Estimates for ideal, clean interfaces

cubic Sc3InN(111)/cubic Na2Se(111) stack; ML-r2SCAN+rVV10 (remark: this method failed a lab check: work of separation); ideal work of separation (W_sep) 0.86 J m⁻²
Fm-3m VH2(111) on I4/mmm Pa(101); ML-r2SCAN+rVV10; ideal work of separation (W_sep) 2.7 J m⁻²
hexagonal WB2(0001)/columbite CaNb2O6(010) stack; ML-r2SCAN+rVV10 (remark: this method failed a lab check: work of separation); ideal work of separation (W_sep) 2.11 J m⁻²
cubic LaCd(111)/L10 NbIr(100) stack; ML-r2SCAN+rVV10; ideal work of separation (W_sep) 3.53 J m⁻²
cubic LaCd(110)/CsCl-type SmRh(110) stack; ML-r2SCAN+rVV10; ideal work of separation (W_sep) 2.13 J m⁻²
monoclinic TaSb2(001)/monoclinic Ta2Se3(10-1) stack; ML-r2SCAN+rVV10; ideal work of separation (W_sep) 1.16 J m⁻²
CsCl-type NdCd(100)/cubic MgS(100) stack; ML-r2SCAN+rVV10 (remark: this method failed a lab check: work of separation); ideal work of separation (W_sep) 1.66 J m⁻²
orthorhombic FeAl6(001)/CrB-type NiB(111) stack; ML-r2SCAN+rVV10; ideal work of separation (W_sep) 2.69 J m⁻²